Estimated by a model fitted to DFT

## monoclinic HfO2 (space group P21/c), N-on-O substitution and P on the O sublattice side by side
ML-predicted HSE06 results
remark: shallow levels aren't counted
+8/+6 level relative to the VBM: 0.44 eV

## quartz-type GeO2, nearest-neighbor pair of substitutional tellurium on the oxygen sublattice and a boron atom occupying a germanium site
estimated HSE06 results
remark: shallow levels aren't counted
position of the 0/-1 level above the VBM: 3.15 eV

## β-Si3N4, single Ti atom replacing Si next to one Li atom in place of a host Si atom
surrogate HSE06 results
remark: shallow levels aren't counted
+1/0 level below the conduction band minimum: 5.51 eV

## 4H-SiC, B_Si-Se_C pair
ML-estimated HSE06 results
binding energy of the 0 complex: 1.72 eV

## rock-salt MgO, nearest-neighbor pair of Sc at a Mg site and Be substituting for Mg
estimated HSE06 results
binding energy when E_F lies at the conduction band's bottom: 0.75 eV

## beta-Ga2O3 (space group C2/m), complex of a Re atom occupying a Ga site and Sn substituting for Ga
ML-estimated HSE06 results
binding energy in the neutral charge state: -0.01 eV

## C-type Sc2O3, Al substituting for Sc as a nearest neighbour of the Cl_i defect
ML-estimated HSE06 results
binding energy when E_F lies at mid-gap: 0.74 eV

## alpha-Al2O3 (space group R-3c), complex of C at a site normally held by O and interstitial Li at nearest-neighbour separation
estimated HSE06 results
energy lowering upon pairing, C_O(+4) + Li_i(+1) → C_O–Li_i(+5): -1.02 eV

## Hf0.5Zr0.5O2 in hafnia's polar orthorhombic form, with Hf and Zr in alternate (001) planes, one Ga atom in place of a host Hf atom paired with an extra Li atom between lattice sites at nearest-neighbour distance
ML-predicted HSE06 results
Fermi-level-dependent binding energy at the conduction band's bottom: 0.48 eV

## wurtzite GaN, one Be atom in an interstitial position next to interstitial N
ML-predicted HSE06 results
fixed-charge binding energy (q = +3): -0.85 eV

## monoclinic ZrO2 (space group P21/c), As_Zr-Ge_Zr pair
ML-predicted HSE06 results
binding energy at E_F = the host's own trapped hole's level: 0.37 eV

## CuAu-type InGaAs2, Zn at a site normally held by Ga and Na at a site normally held by Ga on neighbouring sites, an ordered alloy
surrogate HSE06 results
binding energy when E_F lies at the valence band's top: 0.23 eV

## zinc-blende InP, diffusing Mo interstitials with charge +2
ML-r2SCAN results
rate-limiting migration barrier: 1.19 eV

## zircon-type HfSiO4, Sc at a Si site paired with Ti substituting for Hf
estimated HSE06 results
remark: shallow levels aren't counted
location of ε(0/-1) above the valence band edge: 0.87 eV

## bixbyite Y2O3, nearest-neighbor pair of a Na atom at an interstitial site and an As atom occupying an O site
ML-predicted HSE06 results
remark: shallow levels aren't counted
+1/0 thermodynamic level (from VBM): 2.43 eV

## wurtzite ZnO (space group P63mc), In on Zn's site next to interstitial vanadium (V, which isn't a vacancy)
surrogate HSE06 results
remark: shallow levels aren't counted
ε(+4/+3) − Ev: 0.74 eV